# Approximate values from a learned model for real and hypothetical materials (not first-principles results)

crystal & method & remark & ideal work of separation [J/m^2] \\
\hline
Fm-3m LaS(100) on Pm-3m Ca3BiN(100) & ML-r2SCAN+rVV10 & this method failed a lab check & 0.97 \\
hexagonal ZnO(10-10)/orthorhombic BiVO$_4$(001) & ML-r2SCAN+rVV10 & this method failed a lab check & 1.01 \\
hexagonal Ho(0001)/hexagonal BeO(0001)A & ML-r2SCAN+rVV10 & this method failed a lab check & 2.35 \\
hexagonal Mg(10-10)/rhombohedral PtTe(0001) & ML-r2SCAN+rVV10 & this method failed a lab check & 1.08 \\
orthorhombic GeSe(001)/orthorhombic Rb$_2$S$_5$(001) & ML-r2SCAN+rVV10 & this method failed a lab check & 0.28 \\
tetragonal Nb$_3$B$_2$(100)/fcc Cu(111), coincidence cell 2 & ML-r2SCAN+rVV10 & this method failed a lab check & 3.57 \\
hexagonal ZrNi$_3$(10-11)/hexagonal HfB$_2$(10-11) & ML-r2SCAN+rVV10 & this method failed a lab check & 4.39 \\
tetragonal MoO$_2$(101)/orthorhombic Ge$_2$ON$_2$(010) & ML-r2SCAN+rVV10 & this method failed a lab check & 2.53 \\
tetragonal Cu$_2$ZnGeSe$_4$(001)/monoclinic Y$_2$GeO$_5$(20-1), coincidence cell 3 & ML-r2SCAN+rVV10 & this method failed a lab check & 0.67 \\
PbFCl-type BaHBr(101)/rhombohedral Al$_2$O$_3$(0001) & ML-r2SCAN+rVV10 & this method failed a lab check & 1.13 \\
tetragonal HfH$_2$(112)/orthorhombic IrSi(101) & ML-r2SCAN+rVV10 & this method failed a lab check & 3.20 \\
C2/c GdNbO4(110) on C2/c BiVO4(010) & ML-r2SCAN+rVV10 & this method failed a lab check & 1.21 \\
P4132 Mo3Al2C(100) on Pm-3m MgAg(100) & ML-r2SCAN+rVV10 & this method failed a lab check & 2.77 \\
Fd-3m ZnGa2O4(111) on Pnna PTaO4(010) & ML-r2SCAN+rVV10 & this method failed a lab check & 1.77 \\
rhombohedral RbLuSe$_2$(10-14)/tetragonal Y$_2$BiO$_2$(001) & ML-r2SCAN+rVV10 & this method failed a lab check & 1.13 \\
fcc Th(100)/monoclinic BiVO$_4$(010) & ML-r2SCAN+rVV10 & this method failed a lab check & 3.12 \\
anti-ThCr2Si2-type Gd$_2$BiO$_2$(001)/trigonal ZrS$_2$(0001) & ML-r2SCAN+rVV10 & this method failed a lab check & 2.16 \\
cubic BaF$_2$(111)/cubic Mg$_3$NF$_3$(100) & ML-r2SCAN+rVV10 & this method failed a lab check & 0.69 \\
trigonal Sm$_2$O$_2$S(0001)/rhombohedral YOF(01-12), coincidence cell 2 & ML-r2SCAN+rVV10 & this method failed a lab check & 1.63 \\
Pnma Mg2SiO4(101) on Pnma HfGe(001) & ML-r2SCAN+rVV10 & this method failed a lab check & 1.68 \\
Fm-3m Co(111) on Pm-3m LiTl(111) & ML-r2SCAN+rVV10 & this method failed a lab check & 2.16 \\
cubic C(100)/monoclinic CaGa$_4$O$_7$(100) & ML-r2SCAN+rVV10 & this method failed a lab check & 2.88 \\
body-centered tetragonal In(110)/rhombohedral Sb(0001) & ML-r2SCAN+rVV10 & this method failed a lab check & 0.59 \\
hexagonal ZnO(11-20)/Pt$_4$Te(001) (P-42$_1$c) & ML-r2SCAN+rVV10 & this method failed a lab check & 1.22 \\
hexagonal MoSe$_2$(0001)/cubic YZn(100) & ML-r2SCAN+rVV10 & this method failed a lab check & 1.55 \\
hexagonal NbSe$_2$(0001)/tetragonal LaCuOS(101) & ML-r2SCAN+rVV10 & this method failed a lab check & 0.72 \\
bcc Ta(110)/tetragonal AlInAs$_2$(112) [zincblende (110)] & ML-r2SCAN+rVV10 & this method failed a lab check & 2.69 \\
rock-salt NaI(110)/SiC(100) (F-43m), coincidence cell 2 & ML-r2SCAN+rVV10 & this method failed a lab check & 1.04 \\
Fm-3m Pd(100) on P4/mbm Hf3Si2(110) & ML-r2SCAN+rVV10 & this method failed a lab check & 5.73 \\
rhombohedral RbLuS$_2$(10-14)/tetragonal HgCdTe$_2$(100) [zincblende (110)] & ML-r2SCAN+rVV10 & this method failed a lab check & 0.35 \\
hexagonal HfB$_2$(11-20)/rhombohedral Ga$_2$O$_3$(0001) & ML-r2SCAN+rVV10 & this method failed a lab check & 2.48 \\
CaCu5-type ThIr$_5$(10-10)/TiSi$_2$(111) (Fddd) & ML-r2SCAN+rVV10 & this method failed a lab check & 4.13 \\